crystal & space group & system & method & remark & result \\
\hline
SrNiF$_6$(10-10)/HfSiS(001) & - & - & ML-r2SCAN+rVV10 & this method failed a lab check & work of separation 1.1 J/m² \\
CsCdAsS$_3$ & P2$_1$/c, No. 14 & - & ML-r2SCAN+rVV10 & - & formation energy -0.8 eV/atom \\
In11S16 & R-3m & - & ML-r2SCAN & - & shear modulus 20 GPa \\
Pr3Si2O7Cl3 & P21 & - & ML-r2SCAN0 & without LO-TO splitting & highest zone-center phonon 1085 cm-1 \\
Ba2Ga2SiO7 & P21 & - & ML-r2SCAN & without LO-TO splitting & highest zone-center phonon 954 cm-1 \\
MgAuO2 & P-1 & - & ML-r2SCAN & - & hole mass 0.8 m_e \\
melt-quenched amorphous K$_{0.84}$B$_{0.09}$Mg$_{0.07}$O$_{0.625}$ & - & - & ML-r2SCAN & a learned potential made the glass & static dielectric constant 10 \\
melt-quenched amorphous HfAlO$_x$N$_y$ (Hf:Al = 73:27, O:N = 50:50) & - & - & ML-r2SCAN with HSE06's shift & a learned potential made the glass; this method failed a lab check & predicted Tauc gap 3.4 eV \\
CsSnGeBr$_5$(010) surface & Fmm2, No. 42 & - & ML-r2SCAN+rVV10 & - & ionization potential 5.4 eV \\
ordered Mg$_2$Sn$_{0.0625}$Si$_{0.9375}$ & Im-3m, No. 229 & Pt$_{\mathrm{Si}}$, optimal growth conditions for forming the defect & ML-r2SCAN with HSE06 band edges & further charges may be stable & formation energy with Fermi level in mid gap 1.1 eV \\
HN & P63mc & - & ML-r2SCAN & - & electronic permittivity by r2SCAN 2.6 \\
Ti$_3$AlC$_2$(0001)/Ru(0001) & - & - & ML-r2SCAN+rVV10 & this method failed a lab check & work of separation 5.4 J/m² \\